P1 Ta1 Zr1 [P-3m1, #164]; ML-r²SCAN; Debye-averaged speed of sound: 3.4 km s⁻¹
Hf1 O18 Sc6 Sr4 Tl2 [P21/m, #11]; ML-r2SCAN shifted to the HSE06 gap; estimated absorption onset energy minus bandgap: 0.41 eV
Ir20 Y23 [P-1, #2]; ML-r²SCAN; imaginary part of the interband dielectric function at 1.5 eV: 28
Al2 Mo1 N2 Ti1 [P-3m1, #164]; ML-r²SCAN; atomic volume: 11 Å3/atom